Estimates from a network trained on simulations for materials that may not exist (not calculations):

AsMg6NSb2 (space group Fm-3m) | ML-HSE06 | electronic permittivity: 12.4
Ac3GeO20Sb3Zr3 (space group P-1) | ML-r²SCANh | electronic permittivity: 3.73
bismuth ruthenium oxide BiRu2O6 (space group P-31m) | ML-HSE06 | electronic permittivity: 14.0
lanthanum bismuth sulfide La3BiS6 (space group P2_1/m) | ML-r2SCAN | electronic permittivity by r2SCAN: 7.47
manganese aluminum chromium sulfide Mn2AlCr3S8 (space group R-3m) | ML-HSE06 | electronic permittivity: 6.87
S3SbY (space group R3m) | ML-HSE06, on the structure from r²SCAN+rVV10 | electronic permittivity in HSE06: 8.5
F3NY2 (space group Ibam) | ML-r²SCAN+U and HSE06 | electronic permittivity: 3.23
KAgRe2O8 (space group Pna21) | ML-r2SCAN | electronic permittivity by r2SCAN: 3.26
copper chloride CuCl2 (space group P2_1/c) | ML-HSE06 | electronic permittivity: 3.81
copper niobium oxide Cu3NbO4 (space group P-43m) | ML-HSE06 | electronic permittivity: 4.61
ordered Zn0.5Mg0.5O (space group P2_1/c) | ML-r2SCAN | electronic permittivity: 3.37
scandium lanthanum oxide ScLaO3 (space group R-3c) | ML-r2SCAN | electronic permittivity: 4.68